Surrogate-model predictions

{"formula": "Im3̄m Nb (100) deposited on R3c Ag₃AsS₃ (112̄0)", "xc": "ML-r²SCAN+rVV10", "remark": "this method failed a lab check: work of separation", "ideal work of separation [J m⁻²]": 3.59}
{"formula": "I4/mcm CuAl2(110) on Fm-3m PbS(100)", "xc": "ML-r²SCAN+rVV10", "remark": "this method failed a lab check: work of separation", "ideal work of separation [J m⁻²]": 1.04}